Machine-learning estimates, not calculations

ML-predicted r²SCAN+rVV10 predicts that Im-3m Li(110) on Pm-3m Ba3SnO(110) has a work of separation of 0.68 J/m2.

ML-predicted r²SCAN+rVV10 gives a Rh(111)/Ac(110) junction a work of separation of 3.49 J/m2.

ML-predicted r²SCAN+rVV10 predicts that a SrAs(10-10)/PbS(100) junction has a work of separation of 1.15 J/m2.

ML-predicted r²SCAN+rVV10 gives C2/c Pd5B2(201) on P42/mmc PtS(110) (remark: this method failed a lab check: work of separation) a work of separation of 2.21 J/m2.